Surrogate-model predictions

ML-predicted r²SCAN+rVV10 gives a film of P63/mmc Ti2AlN(0001) on Fdd2 PtF4(010) (remark: this method failed a lab check: work of separation) a work of separation of 7.19 J/m².

ML-predicted r²SCAN+rVV10 predicts that a film of P63/mmc MnSb(10-10) on P2/c MgWO4(110) (remark: this method failed a lab check: work of separation) has a work of separation of 0.57 J/m².

ML-predicted r²SCAN+rVV10 gives CaWO4(001) (scheelite structure) with a Bi(0001) overlayer (remark: this method failed a lab check: a work of adhesion's change between two substrates) a work of separation of 0.27 J/m².

ML-predicted r²SCAN+rVV10 predicts that a film of I-42d CuAlSe2(110) on Fd-3m MgSc2S4(110) has a work of separation of 0.69 J/m².

ML-predicted r²SCAN+rVV10 gives a film of Cmcm BaPdS2(110) on P42/nmc HfO2(101) a work of separation of 0.62 J/m².

ML-predicted r²SCAN+rVV10 gives a film of Fm-3m TaN(100) on P63/mmc Li3As(0001) (remark: this method failed a lab check: work of separation) a work of separation of 1.04 J/m².

ML-predicted r²SCAN+rVV10 predicts that Cu(001) on HfC(001) (rock salt structure) (remark: this method has passed no lab check, and failed one on pairs that react) has a work of separation of 2.49 J/m².

ML-predicted r²SCAN+rVV10 gives Pm-3m TbZn(100) on P4/nmm BaHI(001) (remark: this method failed a lab check: work of separation) a work of separation of 0.63 J/m².

ML-predicted r²SCAN+rVV10 gives a film of Fm-3m Ir2P(110) on Fm-3m Co2MnGe(111) a work of separation of 4.24 J/m².

ML-predicted r²SCAN+rVV10 gives a film of Pa-3 RuTe2(110) on I-42d CuInTe2(110) a work of separation of 0.97 J/m².

ML-predicted r²SCAN+rVV10 predicts that Cmc21 Sr2Nb2O7(010) on P-4m2 AlInAs2(112) [zincblende (110)] has a work of separation of 1 J/m².

ML-predicted r²SCAN+rVV10 gives a film of I41md NbAs(001) on Im-3m Nb(111) a work of separation of 4.64 J/m².

ML-predicted r²SCAN+rVV10 predicts that a film of R-3c Ga2O3(01-12) on Fd-3m C(110) has a work of separation of 2.28 J/m².

ML-predicted r²SCAN+rVV10 predicts that a film of Pm-3m ScAl3(110) on Fm-3m Pd(111) has a work of separation of 4.34 J/m².

ML-predicted r²SCAN+rVV10 predicts that a film of Pnma SrNbO3(010) on F-43m VFeSb(100) (remark: this method failed a lab check: work of separation) has a work of separation of 2.34 J/m².

ML-predicted r²SCAN+rVV10 gives a film of Pnma Ca2SiO4(100) on I4/mmm Ba2ZrS4(001) a work of separation of 0.91 J/m².

ML-predicted r²SCAN+rVV10 gives a film of R-3m Sb(0001) on Fm-3m KCl(100) (remark: this method failed a lab check: work of separation) a work of separation of 0.19 J/m².

ML-predicted r²SCAN+rVV10 predicts that a film of P6/mmm MgB2(10-10) on Pnma NiGe(101) has a work of separation of 3.32 J/m².

ML-predicted r²SCAN+rVV10 predicts that a film of I-4 Cu2ZnSnSe4(001) on Pm-3m UO3(100) has a work of separation of 0.8 J/m².

ML-predicted r²SCAN+rVV10 gives Fm-3m TaC(100) on Fm-3m LaP(100) (remark: this method failed a lab check: work of separation) a work of separation of 1.13 J/m².

ML-predicted r²SCAN+rVV10 gives P63/mmc Al5C3N(0001) on Fdd2 PtF4(110) a work of separation of 1.81 J/m².

ML-predicted r²SCAN+rVV10 predicts that a film of Pm-3m LaPd3(111) on P63/mmc Zr2InN(0001) has a work of separation of 3.26 J/m².

ML-predicted r²SCAN+rVV10 predicts that a film of P63/mmc Nb2GaC(0001) on I41/amd HfSiO4(101) (remark: this method failed a lab check: work of separation) has a work of separation of 1.87 J/m².

ML-predicted r²SCAN+rVV10 predicts that P-6m2 WC(10-11) on I41/amd Sn(100) has a work of separation of 2.63 J/m².

ML-predicted r²SCAN+rVV10 predicts that a film of Pa-3 PdAs2(111) on P63/mmc Ti(0001) has a work of separation of 3.87 J/m².

ML-predicted r²SCAN+rVV10 predicts that a film of Pm-3m VIr3(100) on P4/nmm LiOH(001) (remark: this method failed a lab check: work of separation) has a work of separation of 0.83 J/m².

ML-predicted r²SCAN+rVV10 predicts that P-6m2 MoC(10-10) on Fm-3m HfN(100) has a work of separation of 3.74 J/m².

ML-predicted r²SCAN+rVV10 gives a film of Pm-3m ZrIr3(111) on Fm-3m SrTe(100) (remark: this method failed a lab check: work of separation) a work of separation of 1.47 J/m².

ML-predicted r²SCAN+rVV10 gives a film of Pnnm PtGe2(110) on Pm-3m Ti3AlN(110) a work of separation of 4.42 J/m².

ML-predicted r²SCAN+rVV10 gives P6422 TaSi2(10-10) on R-3 TiNb3O6(10-11) (remark: this method failed a lab check: work of separation) a work of separation of 1.78 J/m².

ML-predicted r²SCAN+rVV10 gives a film of Imm2 Cu2SnTe3(010) on R-3c LaCuO3(10-14) a work of separation of 0.77 J/m².

ML-predicted r²SCAN+rVV10 gives a film of Fd-3m LaRh2(111) on Fm-3m BaO(100) (remark: this method failed a lab check: work of separation) a work of separation of 1.03 J/m².